compound; space group; case; theory; remark; result
Dy2O2Te(101) [I4/mmm] grown on La2Pd2O5(100) [P4_2/m]; -; -; ML-r2SCAN+rVV10 with HSE06 band edges; 4f levels left out; valence band offset ΔEv (positive if lower in the substrate) 1.8 eV
Ca2Ni3MnSi4; P-4m2; -; ML-r2SCAN; -; incompressibility 108 GPa
Al2 Ca3 Co5 Si5; P6_3mc, no. 186; (11-20) facet; ML-r2SCAN; -; specific surface energy 1.5 J/m2
Ru1 Sn2 Y3; Pnma, no. 62; neutral Va_Ru center, Ru-rich; ML-r2SCAN; -; E_f 0.5 eV
NbS on c-BN(110); -; -; ML-r2SCAN with HSE06 band edges; this method failed a lab check; n-type barrier height 3.1 eV
amorphous W73Hf21Ni6 alloy; -; -; ML-r2SCAN; "a learned potential made the glass; the modulus is about 15% above a fully relaxed glass's"; E-modulus 172 GPa
Ga1 Mn4 Ni2 Ru1; I-4m2, no. 119; (112) facet; ML-r2SCAN; -; specific surface energy 1.9 J/m2
Au4 Ca5 Mg7 Rb1 Tl4; Cm, no. 8; (001) facet; ML-r2SCAN; -; E_vac − EF 2.3 eV
SiGe (Ge content 84.375%)/GaAsP (P content 43.75%) heterojunction, pseudomorphic on InP(001); -; -; ML-HSE06 + SOC; this method failed a lab check; valence band offset ΔEv (positive if lower in the second layer) 0.5 eV
Mg2ZrS4; Cmcm; -; ML-r2SCAN+rVV10; -; shear modulus G 45 GPa
In1 Y2; Pnma, no. 62; (010) facet; ML-r2SCAN+rVV10; -; E_vac − EF 3.6 eV
Hf1 In6 Y1; P4/mmm, no. 123; -; ML-r2SCAN; -; incompressibility 72 GPa
As2 Ba1 Cu1 Ni1; I-4m2, no. 119; -; ML-r2SCAN; -; predicted band gap 0.0 eV
Al1 B1 P2; I-42d, no. 122; (110) facet; ML-r2SCAN+rVV10; -; ionization potential 5.7 eV
Br6 Cs2 Mg1 Tl1; R-3m, no. 166; -; ML-r2SCAN+rVV10; -; formation energy from the elements -1.6 eV atom⁻¹
amorphous Co44B35Y21 alloy; -; -; ML-r2SCAN; a learned potential made the glass; volumetric mass density 6.3 g/cm³
R-3m RbSmSe2(10-14) on P6/mmm La10Si8O3(10-10); -; -; ML-r2SCAN+rVV10; this method failed a lab check; interfacial work of separation 0.9 J/m2
Ga2 Ni1 Ti2; C2/m, no. 12; -; ML-r2SCAN; -; predicted band gap 0.0 eV
Cd1 Cl6 Ge2; R-3, no. 148; -; ML-r2SCAN+rVV10, without spin-orbit coupling, averaged at 300 K, over all directions; -; direction-averaged hole mass 3.0 m0
BiSbTe3; R3m; interstitial Ag; an ML model of the study of a defect (r2SCAN+rVV10, against HSE06's band edges); further charges may be stable; defect formation energy at mid-gap under the most favorable growth conditions 0.6 eV
monolayer WSe2/VSe2; -; -; ML-r2SCAN+rVV10; -; work of adhesion W_adh for rigid separation 0.3 J/m2
Y3AgGeSe7; P63; -; ML-r2SCAN; -; ε(0) 17
a-TiO2-Ga2O3-SiO2 (molar ratio 79.8:9.3:10.9); -; -; ML-r2SCAN+rVV10; a learned potential made the glass; energy of formation ΔEf -3.1 eV atom⁻¹
amorphous La76Si24 oxide; -; -; ML-r2SCAN; a learned potential made the glass; per-atom formation energy -3.5 eV atom⁻¹
amorphous S oxynitride with 45% N; -; -; ML-r2SCAN+rVV10; a learned potential made the glass; energy of formation ΔEf -0.9 eV atom⁻¹
Cs2 Mg1 S3; Cc, no. 9; -; ML-r2SCAN+rVV10; -; formation energy from the elements -1.3 eV atom⁻¹
Co1 Cu1 Mn2 S4; I-42m, no. 121; -; ML-r2SCAN; -; predicted band gap 0.1 eV
a-S46Se39Ge15; -; -; ML-r2SCAN+rVV10; a learned potential made the glass; E-modulus 11 GPa
Au1 B1 O2; C2/m, no. 12; -; ML-r2SCANh; without LO-TO splitting; highest phonon wavenumber at q = 0 (without LO–TO splitting) 1442 cm⁻¹
B12 Co10 Pd8 Y5; Pm, no. 6; neutral Va_Y center, Y-rich; ML-r2SCAN; -; E_f 3.8 eV
SnO2(101) covered by Pt(001); -; -; ML-r2SCAN+rVV10 with HSE06 band edges; -; n-type barrier height 0.4 eV
Cu1 Hf4 Rh3; I4/mmm, no. 139; -; ML-r2SCAN; -; plasma frequency 4.6 eV